Estimated by a model fitted to DFT

| crystal | space group | system | method | result |
|---|---|---|---|---|
| wurtzite GaN | P63mc | nearest-neighbour configuration of Ni at an interstitial site and Ti on the Ga sublattice | ML-predicted HSE06 | binding energy (positive if they attract) (Ti_Ga(+1) + Ni_i(+1) → Ti_Ga–Ni_i(+2)) -0.43 eV |
| m-ZrO2 | - | Sr_Zr-Fe_i complex | surrogate HSE06 | reaction energy gain for Sr_Zr(-2) + Fe_i(+2) → Sr_Zr–Fe_i(0) 1.24 eV |
| 3C-SiC | - | nearest-neighbour pair of a single Sb atom replacing C and substitutional Ge on the C site | ML-HSE06 | binding energy with pair and constituents neutral -0.3 eV |
| cuprite Cu2O | - | Li_Cu-Li_i complex | ML-HSE06 | association energy for Li_Cu(0) + Li_i(+1) → Li_Cu–Li_i(+1) 0.29 eV |
| monoclinic HfO2 | - | Na on Hf's site next to interstitial Cr | ML-predicted HSE06 | stabilization energy of the pair in Na_Hf(-3) + Cr_i(0) → Na_Hf–Cr_i(-3) 0.65 eV |
| diamond | - | extra, interstitial Cr atom beside substitutional Be on the C sublattice | ML-estimated HSE06 | binding energy for all-neutral constituents 7.97 eV |
| silicon | - | Pd_Si-N_i pair | estimated HSE06 | binding energy (positive if they attract) (Pd_Si(-1) + N_i(0) → Pd_Si–N_i(-1)) 1.5 eV |
| α-Al2O3 | - | Li on the Al sublattice directly beside Mo occupying one Al site | surrogate HSE06 | neutral binding energy 6.48 eV |
| c-In2O3 | - | first-neighbour pair formed by the Ti-on-In substitution and the Sc_In substitutional defect | ML-estimated HSE06 | binding energy at E_F = the conduction band's bottom 0.07 eV |
| wurtzite ZnO | - | substitutional C on the O site in the first coordination shell of the In-on-Zn substitution | surrogate HSE06 | association energy for C_O(+4) + In_Zn(+1) → C_O–In_Zn(+5) -1.47 eV |
| germanium | - | Te on Ge's site next to Zn on Ge's site | estimated HSE06 | binding energy of the pair in charge state 0 1.45 eV |
| beta-Ga2O3 | - | empty Ga lattice site as a nearest neighbour of La substituting for Ga | ML-predicted HSE06 | neutral complex dissociation energy 1.34 eV |